Estimates, from a fitted model

Columns: ML-estimated coefficient of linear thermal expansion [×10⁻⁶ K⁻¹]; ML-estimated formation enthalpy [eV/atom]
Ru2N2O 6.4 -0.18
Ni8Sr8F23 16.4 -3.0
Si2CSe 7.7 -0.30
Nd0.01Yb0.99PO4 6.8 -3.3
CrAsIn 17.1 -0.17
Cd2Li10Sb4S13 17.5 -1.0
Ru2Gd9O20 9.1 -3.1
Al0.81Sc0.19N 4.8 -1.7